Neural-network predictions for possibly hypothetical materials (not simulated directly).

interface of β-Al₀.₇₅In₀.₅Ga₀.₇₅O₃ with β-Ga₂O₃ on a (001) β-Al₀.₇₅In₀.₂₅GaO₃ substrate; an ML model of a dielectric-dependent hybrid + SOC (remark: this method failed a lab check); electron barrier from the first layer into the second -0.05 eV
Ag1 Al4 Zn5 (201̄) surface (C2/m, #12); ML-DFT (r2SCAN); work function 4.25 eV
SnTe3 (R-3m), (01-18) surface; ML-DFT (r2SCAN); surface energy 0.17 J/m²
interface of β-In₀.₅Al₁.₅O₃ with β-Al₀.₅In₀.₂₅Ga₁.₂₅O₃ on a (010) β-Al₀.₇₅Ga₁.₂₅O₃ substrate; an ML model of a dielectric-dependent hybrid + SOC (remark: this method failed a lab check); electron barrier from the first layer into the second -0.56 eV
Cu, dilute-limit Ba incorporation; ML-DFT (r2SCAN); heat of solution from its element 4.31 eV
Ca3 H6 O11 P2 Pb3 (P1̄, #2); ML-DFT (r2SCAN); electron effective mass 1.15 electron masses
C₇H₈CuIN₂O (P1̄, #2); ML-DFT (r2SCAN); electronic permittivity by r2SCAN 3.58
amorphous Zn₀.₄₄In₀.₃Sc₀.₂₆O₁.₂₈; ML-r2SCAN+rVV10 (remark: a learned potential made the glass); density 5.58 g/cm³
Mn3Fe (Pmmm), (012) surface; ML-DFT (r2SCAN); surface energy 1.94 J/m²
interface of KSb₀.₅Nb₀.₅O₃ with KTaO₃ on a (001) KNbO₃ substrate; an ML model of a dielectric-dependent hybrid + SOC (remark: this method failed a lab check); electron barrier from the first layer into the second -0.50 eV
In2 Se2 Te1 (I4₁md, #109); ML-DFT (r2SCAN); mean lattice thermal conductivity with one isotope of each element at 300 K by the Boltzmann equation in r2SCAN 1.22 W/(m K)
interface of In₀.₀₆₂₅Al₀.₉₃₇₅As₀.₁₈₇₅P₀.₈₁₂₅ with Cd₀.₆₈₇₅Zn₀.₃₁₂₅S on a (001) ZnSe substrate; ML-HSE06 + SOC (remark: this method failed a lab check); hole barrier from the first layer into the second 0.80 eV
C4 In1 P8 (C2/m, #12); ML-DFT (r2SCAN); shear modulus 48.7 GPa
film of LaN(100) [Fm3̄m] on NiF₂(100) [P4₂/mnm]; ML-r2SCAN+rVV10 with HSE06 band edges; valence offset (film less substrate) 4.09 eV
As4 S4 (P2₁/c, #14), Mo(As); an ML model of the study of a defect (r2SCAN+rVV10, against HSE06's band edges) (remark: further charges may be stable); defect's formation energy in mid-gap, under the growth that favours it 3.73 eV
I1 O4 Tm1 W1 (P1̄, #2); ML-DFT (r2SCAN); hole mass 0.83 m_e